Calculated results with some random noise added

* silicon, F_i interstitial beside a C_Si substitution: approximate HSE06 association energy for C_Si(0) + F_i(+1) → C_Si–F_i(+1) 0.32 eV
* wurtzite GaN in P63mc, Mg_Ga-Zn_Ga complex: approximate HSE06 binding energy (positive if they attract) (Mg_Ga(0) + Zn_Ga(0) → Mg_Ga–Zn_Ga(0)) 0.26 eV
* beta-Si3N4, C on Si's site next to a vacancy of Si: approximate HSE06 (remark: C_Si–v_Si(+1) can rearrange into a lower defect; the host may rearrange around C_Si–v_Si(+1); C_Si–v_Si can rearrange into a lower defect; v_Si can rearrange into a lower defect) pair binding energy (C_Si(+1) + v_Si(0) → C_Si–v_Si(+1)) 2.56 eV
* alpha-quartz SiO2 in P3221, V_O defect directly beside substitutional Ge on the Si site: approximate HSE06 binding energy (positive if they attract) (Ge_Si(0) + v_O(0) → Ge_Si–v_O(0)) 1.89 eV